Calculated results with some random noise added

At the approximate HSE06 level, the V_Hf-V_O pair in m-HfO2 (remark: v_Hf–v_O(-4) may not be converged) shows a E(-3/-4) − E_VBM of 5.74 eV.

At the approximate HSE06 level, scandium in place of one gallium atom paired with interstitial fluorine in wurtzite GaN in P63mc (remark: Sc_Ga–F_i(+1) can rearrange into a lower defect; Sc_Ga–F_i can rearrange into a lower defect; the host may rearrange around Sc_Ga–F_i(+1)) shows a transition level above valence band (+1/-1) of 0.25 eV.